Machine-learning estimates, not calculations

Task: estimate the ML-r²SCAN+rVV10 result for the TbZn(110)/LuNbO4(010) interface (remark: this method failed a lab check: work of separation).
Answer: ideal work of separation 1.4 J/m^2

Q: What does ML-r²SCAN+rVV10 give for the Fe2B(101)/MgBr2(0001) interface (remark: this method failed a lab check: work of separation)?
A: The ideal work of separation is 0.2 J/m^2.